# Neural-network predictions for real and hypothetical materials

Crystal  Functional  Free energy change per solute atom on segregation from the bulk to grain boundaries [eV]
F solute in Cu at 850 K  ML-r2SCAN meta-GGA  -0.9
K in hcp Co at 850 K  ML-r2SCAN meta-GGA  -1.7
I solute in Rh at 650 K  ML-r2SCAN meta-GGA  -1.3
Ga in Cu at 800 K  ML-r2SCAN meta-GGA  -0.2
F solute in Al at 450 K  ML-r2SCAN meta-GGA  -0.8
Cr in Ni at 500 K  ML-r2SCAN meta-GGA  -0.2
Sn solute in Ru at 600 K  ML-r2SCAN meta-GGA  -0.7
Ru solute in Rh at 600 K  ML-r2SCAN meta-GGA  -0.1
Ru solute in Ti at 750 K  ML-r2SCAN meta-GGA  -0.5
Sc solute in Mo at 550 K  ML-r2SCAN meta-GGA  -0.5
Sr in Ni at 650 K  ML-r2SCAN meta-GGA  -2.2
Re solute in Ni at 700 K  ML-r2SCAN meta-GGA  -0.2
In in Ir at 700 K  ML-r2SCAN meta-GGA  -0.8
Mo solute in Al at 800 K  ML-r2SCAN meta-GGA  -0.3
Mo solute in Ir at 550 K  ML-r2SCAN meta-GGA  -0.2
Sc solute in Ni at 600 K  ML-r2SCAN meta-GGA  -0.9